Surrogate-model predictions (not simulated directly).

With ML-HSE06 hybrid DFT, we obtain for Li2Cr2O7 (Imma) an electronic polarizability of 14 Å³ per formula unit.
Calculations on Ba2 Be1 Mg2 O16 Si4 Sr3 (P3m1) with ML-r2SCAN shifted to the HSE06 gap yield a direct optical absorption onset E<sub>onset</sub> at 10 μm⁻¹ of 7.9 eV.